Estimates, from a fitted model

# ML-estimated Poisson's ratio; ML-estimated shear modulus [GPa]; ML-estimated heat of formation [eV/atom]
Fe2Nd2O7Sr = 0.29, 74, -2.89
Ti2Al2C3N = 0.21, 155, -0.81
Br2CoH8O4 = 0.31, 11.3, -0.98
Cl18IPd3Rb7 = 0.27, 7.4, -1.42
Zr0.2V0.8C0.87 = 0.21, 171, -0.64
AlB4SiTi6 = 0.18, 131, -0.79
Li2Ge1.9Si0.1O5 = 0.25, 47.1, -2.20
HoLa2MnO13Ta3 = 0.29, 73, -3.36